Approximate values: calculated results with some random noise added.

The single-vacancy formation energy for the vanadium–vacancy pair moving on the Cu sublattice in copper, according to approximate DFT-r2SCAN, is 1.3 eV.
The metastable (−/0) charge transition level below the CBM for O-site Cl complexed with Al-site C in alpha-aluminum oxide (R-3c, no. 167) (remark: C_Al–Cl_O can rearrange into a lower defect), according to approximate DFT-HSE06, is about 2.96 eV.
Turning to Ca on Hf's site next to F on O's site in monoclinic HfO2 (P21/c) (remark: at or just beyond a band edge in HSE06), the approximate DFT-r2SCAN (2−/−) charge transition level above the VBM amounts to about 5.04 eV.
Method: approximate DFT-r2SCAN; property: barrier to migration in the [0 1 0] direction; structure: interstitial P diffusion in orthorhombic yttrium trifluoride (q = +5) (remark: 1 of the search's elastic bands or relaxations gave no result, which could hide a lower path); value: about 2.91 eV.
Next is Hf-site Ti complexed with Hf-site Mg in HZO (Pc, no. 7, an ordered alloy), where approximate PBE0 puts the (4−/3−) charge transition level above the VBM at 5.51 eV.
The approximate DFT-r2SCAN ΔEv (GaAs relative to Ge) for the interface of GaAs grown on (001) germanium is about -0.7 eV.
For the Sn–vacancy pair moving on the Al sublattice in corundum aluminum oxide (q = -2) (remark: 1 of the search's elastic bands or relaxations gave no result, which could hide a lower path), we find the approximate DFT-r2SCAN energy of the highest-lying transition state in which the impurity atom moves to be 1.7 eV.
Approximate DFT-HSE06 puts the metastable (6+/7+) charge transition level above the VBM for O-site S complexed with O-site N in monoclinic hafnia (P21/c, no. 14) (remark: N_O–S_O(+7) has rearranged away from the named sites; N_O–S_O(+7) may not be converged; a level of N_O–S_O may be missing) at about 2.54 eV.
Here the E_seg per defect for Ru (10-12) GB with C_i (site 3) + S_Ru (tight site) is given by approximate r2SCAN (Ansatz, on a learned potential's structure, grain ang: 15, mesh ang: 48, relaxed ang: 10) as -1.20 eV.
Question: For ZrSeS on GeSe (remark: unreliable, as it has next to no gap), what is the ΔEc (ZrSeS relative to GeSe) in approximate r2SCAN+rVV10 with HSE06 band edges? Answer: -1.14 eV.
As for Mg on Zn's site next to interstitial F in InGaZnO4 (P2/m, an ordered alloy) (remark: Mg_Zn–F_i can rearrange into a lower defect; F_i can rearrange into a lower defect), the Eb for EF = Ev + Eg/2 (positive if bound) with approximate DFT-HSE06 comes out at about 0.41 eV.
Modelling a vacancy on the Ge sublattice complexed with O-site F in hexagonal germania (remark: F_O–v_Ge(+1) can rearrange into a lower defect; F_O–v_Ge can rearrange into a lower defect) with approximate PBE0, one finds that the (0/+) charge transition level above the VBM is about 3.60 eV.
Entry for a vacancy on the N sublattice complexed with a Si-on-N antisite in β-silicon nitride: approximate DFT-HSE06 metastable (−/0) charge transition level below the CBM = 2.4 eV.
For the partition energy ΔE (in Ge − in Si0.25Ge0.75) for substitutional Bi on Ge or Si sites at the Ge/Si0.25Ge0.75(001) interface (1.59×10¹⁴ per cm²) (remark: the alloy is an ordered stand-in), the approximate DFT-HSE06 value is 0.07 eV.
